Estimated by a model fitted to DFT

| Crystal | Method | Remark | Work of separation [J/m²] |
|---|---|---|---|
| Ir(111) on Ti-ended Ti5Si3(0001) (Mn5Si3 structure) | surrogate r²SCAN+rVV10 | this method has passed no lab check, and failed one on pairs that react | 4.99 |
| I4/mcm TiSb2(112) on P4/nmm ZrS(001) | surrogate r²SCAN+rVV10 | - | 0.59 |
| ScAl₃(100)/Hf₂Si(001) interface | surrogate r²SCAN+rVV10 | - | 3.94 |
| PdCoO₂(01-15)/ZrGe₂(010) interface | surrogate r²SCAN+rVV10 | - | 3.5 |
| ScAlN₂(110) [wurtzite (10-10)]/InGaP₂(100) [zincblende (110)] interface | surrogate r²SCAN+rVV10 | - | 1.04 |
| NbIr(101)/BaSnO₃(100) interface | surrogate r²SCAN+rVV10 | this method failed a lab check: work of separation | 3.02 |
| YIr₂(110)/TiAl₃(101) interface | surrogate r²SCAN+rVV10 | - | 4.27 |
| ScPt(110)/LiGa(110) interface | surrogate r²SCAN+rVV10 | - | 1.84 |
| La(111) on C-ended W2C(110) (ζ-Fe2N structure) | surrogate r²SCAN+rVV10 | this method has passed no lab check, and failed one on pairs that react | 3.42 |
| Fd-3m Lu2Ti2O7(100) on I4/mmm Ca4As2O(001) | surrogate r²SCAN+rVV10 | - | 1 |
| Pmmn RuB2(110) on P63/mmc Hf(0001) | surrogate r²SCAN+rVV10 | - | 5.47 |
| PdSb₂(110)/HfMo₂(110) interface | surrogate r²SCAN+rVV10 | - | 3.55 |
| Al₃Sc(111)/ReB₂(10−10) | surrogate r²SCAN+rVV10 | this method has passed no lab check, and failed one on pairs that react | 4.26 |
| PdAs₂(110)/Ti₃AlN(100) interface | surrogate r²SCAN+rVV10 | - | 2.5 |
| Cu(111) on SrSnO3(001) (orthorhombic perovskite structure) | surrogate r²SCAN+rVV10 | this method failed a lab check: a work of adhesion's change between two substrates | 1.59 |
| Y₄C₅(110)/Hf₃Si₂(100) interface | surrogate r²SCAN+rVV10 | - | 3.34 |
| P-6m2 GaSe(0001) on I-42d ZnSiAs2(110) | surrogate r²SCAN+rVV10 | - | 0.2 |
| Cmc21 Cs2Se3(010) on Pnma CaZrO3(010) | surrogate r²SCAN+rVV10 | - | 0.56 |
| ZnAl₂Se₄(100)/Si(100) interface | surrogate r²SCAN+rVV10 | - | 1.35 |
| MnPt(101)/In₂Ge₂O₇(110) interface | surrogate r²SCAN+rVV10 | this method failed a lab check: work of separation | 1.59 |
| HfB₁₂(111)/CoGa₃(111) interface | surrogate r²SCAN+rVV10 | - | 2.85 |
| cubic TaN(100)/LaCuO₂(01-12) interface | surrogate r²SCAN+rVV10 | this method failed a lab check: work of separation | 1.41 |
| PtIn₂(111)/NdHg(110) interface | surrogate r²SCAN+rVV10 | - | 1.74 |
| Fm-3m Fe3Al(100) on P-6m2 MoC(11-20) | surrogate r²SCAN+rVV10 | - | 4.57 |
| Y₂C(0001)/Gd₂BiO₂(103) interface | surrogate r²SCAN+rVV10 | - | 2.15 |
| Fm-3m TaN(100) on Fm-3m RbF(100) | surrogate r²SCAN+rVV10 | this method failed a lab check: work of separation | 0.51 |
| R-3m Bi(01-12) on I4/mcm Nb5Si3(110) | surrogate r²SCAN+rVV10 | - | 2.5 |
| Co(0001)/MoC(10−11) | surrogate r²SCAN+rVV10 | this method has passed no lab check, and failed one on pairs that react | 4.01 |
| CaCN₂(01-12)/Ag₂ZnSnS₄(001) interface | surrogate r²SCAN+rVV10 | - | 0.55 |
| TaSb₂(10-1)/Li(100) interface | surrogate r²SCAN+rVV10 | - | 1.8 |
| P-6m2 WC(10-10) on Pm-3m TmIn3(100) | surrogate r²SCAN+rVV10 | - | 3.06 |
| NaHF₂(01-12)/SiO₂(001) (I-42d) interface | surrogate r²SCAN+rVV10 | - | 1.93 |